Predictions of a model fitted to DFT for possibly hypothetical materials

GaAg6P (space group R-3, No. 148); ML-r²SCAN; maximum plasma energy ħω_p: 4.83 eV
AlAu4Mn (space group Cmmm, No. 65); ML-r²SCAN; maximum plasma energy ħω_p: 6.73 eV
MgHfTa (space group I4mm); ML-r²SCAN; maximum plasma energy ħω_p: 4.71 eV
Pr2Fe15Ga2 (space group R-3m); ML-r²SCAN; maximum plasma energy ħω_p: 3.21 eV
In6Au4Ba (space group P-6m2, No. 187); ML-r²SCAN; maximum plasma energy ħω_p: 5.37 eV
NbAlTe (space group P4/nmm, No. 129); ML-r²SCAN; maximum plasma energy ħω_p: 2.95 eV
Ag3Ga4Al3La2 (space group P6/mmm, No. 191); ML-r²SCAN; maximum plasma energy ħω_p: 4.38 eV
Zn3Pt4YLa2 (space group Imm2, No. 44); ML-r²SCAN; maximum plasma energy ħω_p: 4.02 eV
Zn8Pt2Ir (space group Immm, No. 71); ML-r²SCAN; maximum plasma energy ħω_p: 6.55 eV
Al3Rh4Y (space group Pmmm, No. 47); ML-r²SCAN; maximum plasma energy ħω_p: 4.44 eV
La2RuCu3 (space group Cm); ML-r²SCAN; maximum plasma energy ħω_p: 3.10 eV
MgGa8Cu6SiNi5 (space group P3m1); ML-r²SCAN; maximum plasma energy ħω_p: 6.49 eV
Co8AgCr2 (space group C2/m, No. 12); ML-r²SCAN; maximum plasma energy ħω_p: 3.71 eV
PdRhBa4 (space group P-3m1, No. 164); ML-r²SCAN; maximum plasma energy ħω_p: 2.65 eV
AgCa5 (space group P4/mmm, No. 123); ML-r²SCAN; maximum plasma energy ħω_p: 4.24 eV
NiFeCaAs2 (space group I-4m2, No. 119); ML-r²SCAN; maximum plasma energy ħω_p: 2.53 eV
WZn2Mg3Y3 (space group P1, No. 1); ML-r²SCAN; maximum plasma energy ħω_p: 3.08 eV
FeCr2C2 (space group Immm, No. 71); ML-r²SCAN; maximum plasma energy ħω_p: 3.41 eV
Cu5Ru5Sr2 (space group Pmmm, No. 47); ML-r²SCAN; maximum plasma energy ħω_p: 4.69 eV
TiNbGaC (space group P31m); ML-r²SCAN; maximum plasma energy ħω_p: 3.36 eV
CdAl5 (space group R32, No. 155); ML-r²SCAN; maximum plasma energy ħω_p: 9.74 eV
Cu4Zr3Si4 (space group Immm, No. 71); ML-r²SCAN; maximum plasma energy ħω_p: 3.95 eV
Np2TeAs2Se (space group Amm2, No. 38); ML-r²SCAN; maximum plasma energy ħω_p: 3.65 eV
Co3La3SrSi4Ge2 (space group C2/m, No. 12); ML-r²SCAN; maximum plasma energy ħω_p: 2.68 eV